Within ML-HSE06 on a learned potential's paths, Va(Mg) migration in MgNb₂O₆ [#12] (ion charge: 2, path: the easiest) is found to have a diffusion barrier of 1.3 eV.